Estimates, from a fitted model

# ML-estimated high-frequency permittivity; ML-estimated Debye temperature Θ_D [kelvins]
KSrI2Br | 3.15 136
Ga<sub>0.85</sub>B<sub>0.15</sub>N | 5.00 654
Pb<sub>1.83</sub>Mg<sub>0.13</sub>Nb<sub>1.87</sub>O<sub>6.39</sub> | 5.8 306
K<sub>4</sub>GaCl<sub>7</sub> | 2.47 201
NbVO<sub>5</sub> | 4.70 438
CaMnS<sub>2</sub> | 5.5 350
Na2MnN4O12 | 2.51 288
Sn<sub>2</sub>Al<sub>2</sub>Te<sub>4</sub>Se | 11.6 178
Hf0.87Y0.13O1.9 | 4.35 456
Sr<sub>0.85</sub>Ba<sub>0.15</sub>O<sub>1.968</sub> | 3.12 372
Al0.23In0.02Ga0.675B0.075N | 4.83 673
Sr<sub>3</sub>Sc<sub>6</sub>CdTe<sub>13</sub> | 8.9 203
Cu2Mn2(SO4)3 | 3.11 356
Sr3.94Ba0.06Ti3O10 | 4.83 520
Ge<sub>0.9405</sub>Sn<sub>0.0095</sub>Se | 13.9 218
Dy2Ti3Mn5O16 | 5.4 515
Mn<sub>7</sub>BiS<sub>12</sub> | 10.0 299